Q: What does ML-r²SCAN give for a film of crystalline IrPt on a-ZrO₂ (remark: a learned potential made the glass)?
A: The unrelaxed interfacial separation energy per unit area is 1.48 J/m².

Q: What does ML-r2SCAN+U give for K₈BrClO₂₄ (#204) (remark: without LO-TO splitting)?
A: The top zone-centre optical mode is 1086 cm⁻¹.